Estimated by a model fitted to DFT

Q: What does surrogate r²SCAN+rVV10 give for ZrIr₃(110) [Pm3̄m] grown on TaN(101̄1) [P6̄2m]?
A: The ideal work of separation is 4.13 J m⁻².

Q: What does surrogate r²SCAN+rVV10 give for Pnma SrRuO3(010) on P4/nmm ZrS(001)?
A: The ideal work of separation is 3.07 J m⁻².